crystal; space group; system; functional; result
Al3Si2P3; R3m; 300 K; ML-r2SCAN+rVV10; κ_ph with boundary scattering for 100 nm grains 23 W/(m K)
P3121 GaPO4(0001) on Cmce P(010); -; -; ML-r2SCAN+rVV10; interface dipole 1.5 eV
MnVZn; Cmcm; -; ML-r²SCAN; lowest plasma frequency ω_p 2.7 eV
BaNaF; Cmcm; -; ML-r2SCAN+rVV10; E_coh with spin-orbit coupling 3.5 eV/atom